* BeCN2 in Pna21, interstitial H: an ML model of the study of a defect (r²SCAN, against HSE06's band edges) (remark: further charges may be stable) defect formation energy E_f (EF at midgap, most favorable chemical potentials) 3.32 eV
* Ba4 Li2 Mo2 O11 in Amm2: ML-HSE06 predicted band-gap energy 3.56 eV
* Mg4 O1 Se2 Te1(210) slab in P-4m2: ML-r2SCAN surface energy σ 0.58 J/m2
* Fr2CdTe2 in Ibam, Te on Cd's site: ML-HSE06 (remark: further charges may be stable) (+/0) donor level above the valence band 0.54 eV
* C7H6ClN5Zn(010) slab in P2_1/c, from the bulk band edges: ML-r²SCAN+rVV10 valence band maximum below the vacuum level 6.99 eV
* Be3 N4 W1 Zn1(11-23) slab in R3m: ML-r²SCAN+rVV10 valence band maximum below the vacuum level 3.90 eV
* Al0.375In0.625As/Zn0.625Mg0.375Se0.5625Te0.4375 heterojunction grown on AlP(001): ML-HSE06 + SOC (remark: this method failed a lab check) ΔEv (In0.625Al0.375As relative to Zn0.625Mg0.375Se0.5625Te0.4375) 0.46 eV
* H6 Li2 Na1 O12 P2 Sb1 in P-1: ML-r²SCAN+rVV10 predicted band-gap energy 4.75 eV
* Co3 Ir12 Rh1(112) slab in P4/mmm: ML-r2SCAN workfunction 5.31 eV
* HfZrNi in P4/nmm, (116) surface: ML-r2SCAN surface energy σ 2.00 J/m2
* Gd2 Mg1 Pt2 in Pmmn: ML-r2SCAN modulus of rigidity 28.4 GPa
* F-43m BAs(110) grown on I-42d AgAlTe2(110): ML-r²SCAN+rVV10 (remark: this method failed a lab check) interfacial work of separation 0.79 J/m2
* P4132 Mo3Al2C(100) on C2/m In2Si2O7(010): ML-r²SCAN+rVV10 with HSE06 band edges (remark: this method failed a lab check) n-type Schottky barrier height 0.70 eV
* Al2O3–largely disordered Be3Ni interface, with 2 interfacial O atoms per nm²: ML-r2SCAN (remark: a learned potential made the glass) unrelaxed interfacial separation energy per unit area 3.13 J/m2
* UF3·6H2O in P2/c: ML-r²SCAN+rVV10 CBM effective mass 0.53 m_0
* Cu2 O6 Sr3 Zn1 in Cm: ML-r²SCAN and HSE06 static dielectric constant 12.0